Learned estimates of DFT results (not first-principles results):

Pu3Mg9WS6Cl24 [P21] by ML-r2SCAN+rVV10 => CBM effective mass 24 m0
C14H20N4S [P21] by ML-r2SCAN+rVV10 => CBM effective mass 6 m0
tetragonal Cd<sub>2</sub>GaLiSe<sub>4</sub> [#82] by ML-r2SCAN+rVV10 => CBM effective mass 0.17 m0
trigonal CaLi<sub>2</sub>MnO<sub>8</sub>V<sub>2</sub> [#147] by ML-r2SCAN+U => CBM effective mass 8 m0
monoclinic CrMoO<sub>6</sub>Ti<sub>2</sub> [#15] by ML-r2SCAN+U => CBM effective mass 5 m0
CaLa7Bi7TeO32 [P2] by ML-DFT-r2SCAN => CBM effective mass 0.6 m0
tetragonal CrGeNbO<sub>6</sub> [#102] by ML-r2SCAN+U => CBM effective mass 1.6 m0
Si6As8Se3 [P3m1] by ML-DFT-r2SCAN => CBM effective mass 0.4 m0